Surrogate-model predictions

crystal & system & theory & migration barrier [eV] \\
\hline
tetragonal tin monoxide & Mn interstitial migration, q=+3 & ML-r2SCAN & 0.74 \\
zinc blende gallium antimonide & migration of the Ti(Ga)–Vac(Ga) pair, q=-2 & estimated r2SCAN & 1.75 \\
zircon-type ZrSiO4 & migration of the Cl(O)–Vac(O) pair, q=+1 & ML-r2SCAN & 4.15 \\
polar orthorhombic hafnium oxide & Bi interstitial migration, q=+5 & estimated r2SCAN & 2.55 \\